Predictions of a model fitted to DFT for real and hypothetical materials (not first-principles results):

When triclinic MoCs$_{2}$S$_{3}$ (P-1) is calculated with ML-r²SCAN+rVV10, the hole mass is 6 m_e.
When triclinic MnSrRa$_{2}$Cl$_{8}$ (P-1) is calculated with ML-r²SCAN+U+rVV10, the hole mass is 10 m_e.
When rhombohedral YNaRbKI$_{6}$ (R3) is calculated with ML-r²SCAN+rVV10, the hole mass is 3 m_e.
When rhombohedral ZnSmPO (R-3m) is calculated with ML-r2SCAN, the hole mass is 0.5 m_e.
When trigonal ZnGeTeO$_{6}$ (P-31c) is calculated with ML-r2SCAN, the hole mass is 4 m_e.
When monoclinic Zn$_{3}$Mn$_{2}$U$_{5}$O$_{20}$ (Cm) is calculated with ML-r²SCAN+rVV10, the hole mass is 6 m_e.
We ran ML-HSE06 with spin-orbit coupling where it matters, averaged at 300 K, over all directions on triclinic KCuSnSiTe$_{3}$Se (P-1) (carriers: holes) and found that its mean hole mass in HSE06 is 0.9 mₑ.
When triclinic V$_{3}$AlCa$_{8}$O$_{16}$ (P-1) is calculated with ML-r²SCAN+U+rVV10, the mean hole mass is 8 mₑ.
When Cs2HgSn (Cmcm) is calculated with ML-r2SCAN, the hole mass is 1.2 m_e.
We ran ML-r2SCAN on SrH2Te2O8 (C2/c) and found that its hole mass is 9 m_e.
When monoclinic TaSb$_{3}$O$_{8}$ (P2$_{1}$/c) is calculated with ML-r2SCAN, the hole mass is 2.4 m_e.
We ran ML-r2SCAN on trigonal PdAs$_{2}$O$_{6}$ (palladium(II) metaarsenate) (P-31m) and found that its hole mass is 5 m_e.